Machine-learning estimates for materials that may not exist

ML-DFT (r2SCAN) run on monoclinic Hf2Mg2Ni2In5 [P2/m, No. 10] finished: first (lowest) plasmon energy = 13.1 eV
ML-DFT (r2SCAN) run on tetragonal LaZnGaAl2 [I4mm, No. 107] finished: first (lowest) plasmon energy = 13.6 eV
ML-DFT (r2SCAN) run on Ti3Ag3Ge [R-3m] finished: first (lowest) plasmon energy = 12.7 eV
ML-DFT (r2SCAN) run on tetragonal LaTiIr2Rh [I-4m2, No. 119] finished: first (lowest) plasmon energy = 11.2 eV
ML-DFT (r2SCAN) run on cubic Y3Ni2Al6 [Im-3m, No. 229] finished: first (lowest) plasmon energy = 14.7 eV
ML-DFT (r2SCAN) run on tetragonal Y2Pd4Ge3Si [P-4m2, No. 115] finished: first (lowest) plasmon energy = 15.5 eV
ML-DFT (r2SCAN) run on trigonal HfTiGaC [P-3m1, No. 164] finished: first (lowest) plasmon energy = 17.3 eV
ML-DFT (r2SCAN) run on trigonal Hf3TiSn2C2 [P3m1, No. 156] finished: first (lowest) plasmon energy = 17.5 eV
ML-DFT (r2SCAN) run on AlIn2Ir [Cm] finished: first (lowest) plasmon energy = 14.2 eV
ML-DFT (r2SCAN) run on Co6Ag5Al [Immm] finished: first (lowest) plasmon energy = 11.5 eV
ML-DFT (r2SCAN) run on Co5PtS8 [F-43m] finished: first (lowest) plasmon energy = 22.0 eV
ML-DFT (r2SCAN) run on orthorhombic NbCrRhIr [Pmmm, No. 47] finished: first (lowest) plasmon energy = 12.1 eV
ML-DFT (r2SCAN) run on orthorhombic BaLa5Ga3 [Pnma, No. 62] finished: first (lowest) plasmon energy = 11.0 eV
ML-DFT (r2SCAN) run on Ta8Ti3 [C2/m] finished: first (lowest) plasmon energy = 19.9 eV
ML-DFT (r2SCAN) run on tetragonal ZrRhGa5 [P4/mmm, No. 123] finished: first (lowest) plasmon energy = 15.3 eV
ML-DFT (r2SCAN) run on cubic Y2CoRh [Fm-3m, No. 225] finished: first (lowest) plasmon energy = 11.7 eV